Machine-learning estimates, not calculations

Calculations on Mn at an interstitial site directly beside one S atom in place of a host C atom in β-SiC with estimated HSE06 yield a binding energy (positive if they attract) (Fermi level at the conduction band's bottom) of 0.25 eV.
With ML-HSE06, we obtain for a complex of Si at a Hf site and interstitial Co in monoclinic HfO2 a binding energy (positive if they attract) (Si_Hf(-2) + Co_i(0) → Si_Hf–Co_i(-2)) of 1.2 eV.